Q: What does ML-r²SCAN give for ZrRu2 on AlSb (001)?
A: The interface energy per unit area is 0.47 J/m2.

Q: What does ML-r2SCAN+rVV10 give for monolayer h-BN on NiTe2?
A: The ideal work of separation (unrelaxed) is 0.25 J/m2.

Q: What does ML-r2SCAN+rVV10 with HSE06 band edges give for 1L PtSe2 supported on ZrSiS (remark: this method failed a lab check)?
A: The n-type Schottky barrier is 0.83 eV.

Task: estimate the ML-RPBE result for the (011) surface of IrMg4 (Pmmn).
Answer: nitrogen adsorption energy calculated with the RPBE functional -0.08 eV

Q: What does an ML model of a learned potential give for amorphous Ge17Si3Te80?
A: The density is 5.32 g/cm^3.

Task: estimate the ML-r2SCAN with hybrid band edges result for the Be0.6Zr0.4O1.4/1L WS2 insulator-semiconductor interface (remark: a learned potential made the glass; this method failed a lab check).
Answer: ΔE_c (insulator relative to the semiconductor) 2.18 eV

Q: What does ML-HSE give for the cadmium platinum oxide Cd3PtO4 (C2/m)?
A: The estimated band gap E_g is 0.76 eV.

Q: What does ML-r2SCAN+rVV10 give for amorphous Zn52Ge42Sn6 oxide (remark: a learned potential made the glass)?
A: The density is 5.09 g/cm^3.

Q: What does ML-r2SCAN+rVV10 with HSE06 band edges give for a cubic CdSe (100)/Ag2BaGeS4 (001) heterostructure?
A: The band offset VBM(film) − VBM(substrate) is -0.35 eV.

Q: What does ML-HSE give for a calcium dopant on a strontium site in intermetallic Sr2Sn (Pnma) (remark: further charges may be stable)?
A: The ε(0/−) − E_v is 0.89 eV.

Task: estimate the ML-RPBE result for a RbBC4N4(103) slab (I41/a).
Answer: nitrogen adsorption energy calculated with the RPBE functional 2.64 eV

Q: What does ML-r2SCAN+rVV10 give for a-Ti0.52Si0.48O0.959N0.694 (remark: a learned potential made the glass)?
A: The energy of formation ΔE_f is -2.30 eV per atom.

Task: estimate the ML-RPBE result for an intermetallic ScPtGaAl(110) slab (Cmc21).
Answer: hydrogen adsorption energy calculated with the RPBE functional -0.29 eV

Q: What does ML-r2SCAN, averaged at 300 K, over all directions give for NaLiCdSiSe4 (Pmc21)?
A: The mean hole effective mass m_h* is 1.38 m₀.

Task: estimate the ML-r2SCAN+rVV10 result for Ti (0001)/rutile-type SiO2 (110) (remark: this method failed a lab check).
Answer: reversible work per unit area to separate the interface into two free surfaces 2.51 J/m2

Task: estimate the ML-r²SCAN result for amorphous Si–Al–In–B–O–N (18.2 at.% Si, 10.8 at.% Al, 5.2 at.% In, 3 at.% B, 58.4 at.% O and 4.4 at.% N) (remark: a learned potential made the glass).
Answer: low-frequency dielectric constant 6.62

Task: estimate the ML-r²SCAN result for an intermetallic TaPdPt2(101) slab (I4/mmm).
Answer: workfunction 4.76 eV

Task: estimate the ML-HSE result for the potassium rhenium nitride KReN2 (P-4).
Answer: estimated band gap E_g 0.49 eV

Task: estimate the ML-r2SCAN+rVV10 result for intermetallic SrLaBi (I4/mmm).
Answer: E_form -0.93 eV per atom

Task: estimate the ML-r2SCAN+rVV10 result for a neutral S vacancy in Ba3MnUS6 (R-3c) (S-rich).
Answer: formation energy E_f 4.29 eV

Task: estimate the ML-r2SCAN+rVV10 with HSE06 band edges result for a LaAsTe (100)/SiO2 (100) (I-42d) heterostructure.
Answer: band offset VBM(film) − VBM(substrate) 5.13 eV

Task: estimate the ML-DD-RSH-CAM result for a zirconium dopant on a scandium site in strontium scandium sulfide SrSc2S4 (Pnma) (remark: further charges may be stable).
Answer: ε(+/0) − E_v 2.44 eV

Task: estimate the ML-r2SCAN with hybrid band edges result for the Si0.7Ga0.3O1.35N0.34/GaN insulator-semiconductor interface (remark: a learned potential made the glass; this method failed a lab check).
Answer: ΔE_c (insulator relative to the semiconductor) 2.52 eV

Q: What does ML-HSE give for the barium tin telluride Ba2SnTe4 (P21/c)?
A: The estimated band gap E_g is 1.39 eV.

Q: What does ML-r²SCAN give for a neutral nitrogen vacancy defect in Ac3Ge6N11 (P4bm) (N-rich chemical potentials)?
A: The formation energy E_f is 2.02 eV.

Task: estimate the ML-GGA-PBEsol result for the platinum germanide PtGe (Pnma).
Answer: E_form -0.49 eV per atom

Q: What does ML-r2SCAN with HSE06 band edges give for Cr3Si on ZnO (10-10) (remark: this method failed a lab check)?
A: The n-type Schottky barrier is -0.04 eV.

Q: What does ML-r2SCAN+rVV10 give for amorphous N68Ga23Zr9 oxide (remark: a learned potential made the glass)?
A: The density is 3.70 g/cm^3.

Task: estimate the ML-r2SCAN+rVV10 result for a neutral scandium vacancy defect in neodymium promethium scandium selenide Nd4PmSc3Se8 (R-3m) (Sc-rich chemical potentials).
Answer: formation energy E_f 0.63 eV

Q: What does ML-r2SCAN+rVV10 give for ScNiSb (110) covered by Lu (0001) (remark: this method failed a lab check)?
A: The work per unit area to separate the interface into two free surfaces is 2.58 J/m2.

Q: What does ML-r2SCAN+rVV10 give for La3BiPN (P21/m)?
A: The E_form is -1.51 eV per atom.

Q: What does ML-r2SCAN with HSE06 band edges give for Pd2Ge on 4H-SiC(0001) (remark: this method failed a lab check)?
A: The n-type Schottky barrier is 1.53 eV.